At the ML-r²SCAN+rVV10 level, Ta2Bi9Te3Se23 (Im-3m) shows a reflectance at a wavelength of 450 nm of 48 %.
According to ML-r²SCAN+rVV10, YBi2Mg2O4S2 (I4/mmm) has a C11 of 188 GPa.
According to ML-r2SCAN, Hf4ZnAuN2 (Amm2) has a bulk modulus divided by modulus of rigidity of 1.8.
According to ML-r2SCAN, YCuNb (P4/nmm) has a bulk modulus divided by modulus of rigidity of 2.6.
At the ML-r2SCAN level, CaMn3(P2O7)2 (P21/c) shows an estimated smallest valence-to-conduction band separation at the same k-point of 3.7 eV.
According to ML-r2SCAN, Ca3Ti4Pd2 (P-1) has a 400–700 nm absorption cross section per volume of a sphere in water in the small-particle limit of 22 μm²/μm³.
At the ML-r2SCAN level, Zr4S5N2 (I4cm) shows an estimated aV (lowest direct gap) of 1.5 eV.
At the ML-r2SCAN level, ThAg2 (P6/mmm) shows a reflectance at a wavelength of 633 nm of 69 %.
According to ML-r²SCAN shifted to the HSE06 gap, Mg3Zn4Ge2SeO14 (P-1) has an ideal solar cell efficiency for a 0.5 μm thick absorber with direct absorption only of 0 %.
At the ML-r²SCAN+rVV10 level, Mn3Zn (Pm-3n) shows an absolute spin polarisation at the Fermi level of 0 %.
At the ML-r2SCAN level, Hf2IrPt2 (Immm) shows a 700–1350 nm absorption cross section per volume of a sphere in water in the small-particle limit of 5.3 μm²/μm³.
According to ML-r²SCAN+rVV10, R-3m LiPb(01-12) on Fm-3m KBr(100), fit 2 has an interface dipole Δ of 1.3 eV.